Surrogate-model predictions

Calculations on Mo(110) grown on BaSrTi₂O₆(110) [perovskite (100)] with surrogate r2SCAN+rVV10 (remark: this method failed a lab check: work of separation) yield an ideal work of separation of 2.21 J/m^2.